Machine-learning estimates, not calculations

ML-r²SCAN+rVV10 predicts that P6/mmm TaB2(10-11) with a R-3m LiPb(11-20) overlayer has a W_sep of 1.49 J/m2.
ML-r²SCAN+rVV10 predicts that Fd-3m Ge(110) with an I4/mmm MoSi2(110) overlayer (remark: this method failed a lab check: work of separation) has a W_sep of 2.06 J/m2.
ML-r²SCAN+rVV10 gives I4/mcm V5Si3(110) with an Im-3m Nb(110) overlayer a W_sep of 4.61 J/m2.
ML-r²SCAN+rVV10 predicts that RuAl(110) on PdCoO2(01−11) (delafossite structure) (remark: this method has passed no lab check, and failed one on pairs that react) has a W_sep of 2.95 J/m2.
ML-r²SCAN+rVV10 predicts that Fm-3m TiN(100) with a P4/nmm PaAs2(001) overlayer has a W_sep of 0.91 J/m2.
ML-r²SCAN+rVV10 gives Fdd2 Sr3As4(010) with an Imma BaAg2(011) overlayer (remark: this method failed a lab check: work of separation) a W_sep of 0.75 J/m2.
ML-r²SCAN+rVV10 predicts that R-3m KErS2(0001) with a Pnma SnS(100) overlayer has a W_sep of 0.27 J/m2.
ML-r²SCAN+rVV10 gives P4/mbm Mo3B2(100) with a P-6m2 TaN(11-20) overlayer a W_sep of 3.97 J/m2.
ML-r²SCAN+rVV10 gives Fm-3m ScSe(100) on Fm-3m RbCl(110) (remark: this method failed a lab check: work of separation) a W_sep of 0.29 J/m2.
ML-r²SCAN+rVV10 predicts that Cmcm ZrSi(010) with an I4/mcm Fe2B(001) overlayer has a W_sep of 4.48 J/m2.
ML-r²SCAN+rVV10 gives P4/mmm TaRu(101) with a P6_3/mmc Ti2AlN(0001) overlayer a W_sep of 4.92 J/m2.
ML-r²SCAN+rVV10 predicts that C2/m Ca3V2O8(100) with a Pnnm FeP2(010) overlayer has a W_sep of 0.64 J/m2.